A fitted model's guesses (not calculations):

When YMg3Pd4 (space group P4/mmm) is calculated with ML-r²SCAN, the plasma frequency is 5.6 eV. We ran ML-HSE06 on a beryllium self-interstitial in BeCd4S5 (space group I-4, tetragonal) (remark: further charges may be stable) and found that its transition level above valence band (+1/0) is 2.6 eV. We ran ML-HSE06 on Co12Au3In (space group I4/mmm) and found that its estimated band gap is 0.0 eV. When C2H20CdN6O12S2 (space group P-1, triclinic) is calculated with ML-HSE06, the estimated band gap is 6.3 eV. We ran ML-r²SCAN on Cr/Mn site exchange in Mn3CrTa2 (space group R-3m, rhombohedral) (charge: 0) and found that its energy to exchange two nearby atoms is -0.1 eV. We ran ML-HSE06 on Ga2CaGe2O8 (space group P1, triclinic) and found that its estimated band gap is 5.0 eV. When migration of the oxygen vacancy in kusachiite (CuBi2O4) (ion charge: -2, path: the easiest) is calculated with ML-HSE06 on a learned potential's paths, the migration barrier is 0.6 eV. When NbB12Mo2As15Rh24 (space group P-3m1, trigonal) is calculated with ML-r²SCAN, the shear modulus is 84 GPa. We ran ML-r²SCAN on Pt4Ag2CoFe5Ga2 (space group Cmme, orthorhombic) and found that its energy of formation is -0.2 eV/atom. When Al2ZnSe4 (space group Fd-3m, cubic) (at T = 300 K) is calculated with ML-r²SCAN, the isotopically pure lattice thermal conductivity is 8 W/(m K). When the InxAl1−xSb (x = 0.125)/AlAs1−xSbx (x = 0.875) interface on a (110) InAs substrate is calculated with ML-HSE06 + spin-orbit coupling (remark: this method failed a lab check), the electron barrier from the first layer into the second is 0.0 eV. When Sc2Zn5Co2Cu4Ag4 (space group I-4) is calculated with ML-r²SCAN, quasi-harmonic to first order, the mean linear thermal expansion at 300 K by r2SCAN is 17 10⁻⁶/K. We ran ML-r²SCAN on Ti5Zn2O12 (space group Imma, orthorhombic) and found that its bulk modulus is 181 GPa. When a-Al2O3 with a Sr3Hf overlayer is calculated with ML-r²SCAN (remark: a learned potential made the glass), the unrelaxed work of separation is 2.7 J/m². When Sc3Si5GeRh4 (space group R3m) is calculated with ML-r²SCAN, the estimated band gap is 0.0 eV. We ran an ML model of a dielectric-dependent hybrid + spin-orbit coupling on the PbTiO3/BaSnO3 interface on a (001) K0.5Ag0.5TaO3 substrate (remark: this method failed a lab check) and found that its hole barrier from the first layer into the second is 1.7 eV.